None of the values below was calculated or measured; each is a machine-learned estimate of what the named method would yield. Some random noise has been added.

The ML-predicted r2SCAN value of the dopant segregation energy (best interface site relative to the semiconductor interior, negative if the interface is preferred) for the IrO2/Si(001) interface with a substitutional Mg atom (remark: an idealized interface) is about -2.79 eV.
The short answer is that the ML-predicted r2SCAN+rVV10 interfacial work of separation for the interface between Os(0001) and TiO2(100) (rutile structure) containing a sheet density of 1.0e15 B atoms per cm² (remark: this method failed a lab check: a work of adhesion's change between two substrates) is 2.34 J/m².
Note that the ML-predicted HSE06 binding energy (cost of moving the two defects far apart, all species neutral) for the Al_Sc substitutional defect next to P on the O sublattice in bixbyite Sc2O3 is 0.8 eV.
Our ML-predicted r2SCAN estimate of the work of adhesion (energy per area to part the interface into relaxed surfaces, leaving the impurity where the energy is lower) for Ta(110) on tetragonal zirconia-type HfO2(001) with an amount of F equivalent to 0.80 ML between them (remark: not checked against measurements) is 0.59 J/m2.
What does ML-predicted HSE06 give for the binding energy (cost of moving the two defects far apart, all species neutral) of the 1NN complex of the W_i defect with the Ag_Ga substitutional defect in β-Ga2O3? about 5.9 eV.
The pair binding energy that ML-predicted HSE06 assigns to the 1NN complex of Zn at an interstitial site with one Ru atom in place of a host Ge atom in SiGe (remark: all defects neutral) is about 1.9 eV.
Applied to the CoAl(110)/V-ended aluminium diboride-type VB2(0001) junction incorporating a sheet density of 7.1e14 Mn atoms per cm² (remark: not checked against measurements), ML-predicted r2SCAN gives the relaxed adhesion energy (work per area to split the interface, minimized over which surface keeps the impurity) as 3.4 J/m².
Within the ML-predicted HSE06 approximation, the pair binding strength (energy by which the neutral pair lies below its separate neutral constituents) for the nearest-neighbour configuration of the H_Si substitutional defect and the F_Ge substitutional defect in SiGe, ordered as zinc blende (the real alloy is random) takes the value 2.70 eV.
With the ML-predicted HSE06 functional, the pair dissociation energy (energy needed to split the neutral pair into isolated neutral defects) for O substituting for N and one Ta atom in an interstitial position side by side in GaN works out to 0.5 eV.
For a complex of substitutional Hf and the Be-on-Si substitution at nearest-neighbour separation in Si (Fd-3m), ML-predicted HSE06 gives the association energy (energy released on pairing, with all species neutral) as 1.49 eV.
Density functional theory with ML-predicted HSE06 puts the binding energy (drop in energy from two distant neutral defects to one neutral pair) for 4H-SiC with a single Hf interstitial sitting right next to a single Zn atom replacing Si at 4.8 eV.
The ML-predicted HSE06 functional places the neutral-pair binding energy (positive when the pair is more stable than its separate neutral parts) for fluorite CaF2 with a single Cr atom replacing Ca sitting right next to the Ta_i defect at about 3.92 eV.
Entry for Sn occupying one Si site in the interfacial region of Ni3Ge/Si(110) (remark: an idealized interface): ML-predicted r2SCAN segregation energy (final minus initial energy as the dopant leaves the semiconductor interior for the best interface site) = -0.4 eV.
[ML-predicted HSE06] The binding energy (cost of moving the two defects far apart, all species neutral) for a single Co interstitial with Na substituting for Ge as its nearest neighbour in SiGe, ordered as zinc blende (the real alloy is random) is 2.7 eV.
For a layer of Sb(0001) on a substrate of S-ended Ti2SC(0001) (211 MAX structure) with S at 1.57 monolayer coverage sandwiched between them (remark: not checked against measurements), we find the ML-predicted r2SCAN relaxed work of separation (cost per unit area of detaching the film, with the impurity on the more favourable face) to be 0.1 J/m².
